Surrogate-model predictions

{"formula": "HfO2", "sg": "#29", "case": "nitrogen–nitrogen complex (N(O)–N(i))", "xc": "ML-HSE06", "remark": "shallow levels aren't counted", "transition level above valence band (+1/0) [eV]": 2.47}